Learned estimates of DFT results for possibly hypothetical materials.

| Crystal | Space group | System | Theory | Remark | Result |
|---|---|---|---|---|---|
| amorphous Ti0.81P0.15Zr0.04O0.911N0.776 | - | - | ML-DFT-r2SCAN | a learned potential made the glass | dielectric constant κ (static) 30 |
| amorphous 48.1Ta2O5·44.4SiO2·7.4ZrO2 | - | - | ML-r2SCAN+rVV10 | a learned potential made the glass | Young's modulus E 81 GPa |
| In0.125Al0.8125Ga0.0625N/AlGaN (Al fraction 0.5) (substrate: GaN(0001)) | - | - | ML-HSE06 with spin–orbit coupling | this method failed a lab check | conduction band offset of the second layer with respect to the first layer 0.0 eV |
| K5TeAu6S5 | P3m1 | - | ML-DFT-r2SCAN | - | low-frequency dielectric constant 8 |
| Hf2Zn13CuRu7 | Pmmm | - | ML-DFT-r2SCAN | - | estimated band gap 0.0 eV |
| Pt3Sn(111) on Al-ended V2AlC(0001) (211 MAX structure) | - | - | ML-r2SCAN+rVV10 | this method failed a lab check | work of separation (WoS) 3.6 J m-2 |
| Y4IrCu3 | Pmm2 | neutral Y vacancy, Y-rich | ML-DFT-r2SCAN | - | formation enthalpy 2.8 eV |
| amorphous Al42N34C13H11 at 2.798 g/cm³ | - | - | ML-r2SCAN+rVV10 | a learned potential made the glass | Young's modulus E 296 GPa |
| F-43m CdSe(110) on P42/mnm TiO2(101) | - | - | ML-r2SCAN+rVV10 with HSE06 band edges | - | valence band offset of the film with respect to the substrate 1.5 eV |
| NaNb8In | P4/nmm | - | ML-r2SCAN+rVV10 | - | bare plasma frequency ω_pl 3.8 eV |
| DyPt4In | F-43m | - | ML-DFT-r2SCAN | - | shear modulus G 59 GPa |
| HfZrOsIn2 | I4mm | - | ML-r2SCAN+rVV10 | - | compression modulus 125 GPa |
| Cr3Ta/HfO2 gate stack | - | - | ML-DFT-r2SCAN | a learned potential made the glass; this method failed a lab check | Φ_m,eff 3.9 eV |
| C22H16Ir2Nb2 | P-1 | - | ML-r2SCAN+rVV10 | - | conduction-band effective mass 4 mₑ |
| Rb3Sr2Ca2Bi3F20 | Cmm2 | (010) surface | ML-DFT-r2SCAN | - | surface energy 0.4 J m-2 |
| Bi | R-3m | dilute-limit Ge incorporation | ML-r2SCAN+rVV10 | - | solution energy referenced to the solute's elemental chemical potential 0.7 eV |
| MgZr2Ag | P4mm | (001) surface | ML-DFT-r2SCAN | - | r2SCAN E_ad(H2O) -0.6 eV |
| MgMnSi | P4/nmm | neutral Si vacancy, Si-rich | ML-DFT-r2SCAN | - | formation enthalpy 2.2 eV |
| amorphous Hf0.39B0.32Ta0.29O0.794N0.794 | - | - | ML-r2SCAN+rVV10 | a learned potential made the glass | density ρ 7.9 g/cm³ |
| crystalline Ti3CrN4 on amorphous Al2O3 with 2 O/nm² between them | - | - | ML-DFT-r2SCAN | a learned potential made the glass; this method failed a lab check | Φ_m,eff 4.6 eV |
| NiGa2Al6 | P-62m | - | ML-DFT-r2SCAN | - | estimated band gap 0.0 eV |
| YGaN | Cmcm | - | ML-DFT-r2SCAN | - | bare plasma frequency ω_pl 4.6 eV |
| BaCaSeS | R-3 | Sc on Se's site | ML-r2SCAN+rVV10 with HSE06 band edges | further charges may be stable | (0/-1) acceptor level above the valence band 2.7 eV |
| In0.0625Al0.875Ga0.0625Sb/InPSb (Sb fraction 0.3125) (substrate: In0.25Al0.75Sb(001)) | - | - | ML-HSE06 with spin–orbit coupling | this method failed a lab check | valence band offset of the first layer with respect to the second layer 0.0 eV |
| MoFe14As | Cmmm | - | ML-DFT-r2SCAN | - | bare plasma frequency ω_pl 3.2 eV |
| GeRu2O6 | Cmmm | (110) surface | ML-DFT-r2SCAN | - | vacuum work function 6.1 eV |
| LiLa4TlO8 | Cmmm | - | ML-DFT-HSE06 | - | estimated band gap 3.1 eV |
| tetragonal NbO2(100)/orthorhombic La2TiO5(100) junction, coincidence cell 3 | - | - | ML-r2SCAN+rVV10 with HSE06 band edges | - | valence band offset of the film with respect to the substrate 2.8 eV |
| KBaScWO6 | P4_2/mmc | - | ML-DFT-r2SCAN | without LO-TO splitting | highest phonon wavenumber at q = 0 (without LO–TO splitting) 864 cm-1 |
| NiSi | P2_13 | Ni_{i} diffusion, path: the easiest | ML-r2SCAN on a learned potential's paths | - | migration energy 0.6 eV |
| PtHoV2O6 | R3 | - | ML-r2SCAN+U | - | E_form -2.5 eV/atom |
| Mg3Ir3SiB2 | P-62m | (20-21) surface | ML-DFT-r2SCAN | - | surface energy 1.8 J m-2 |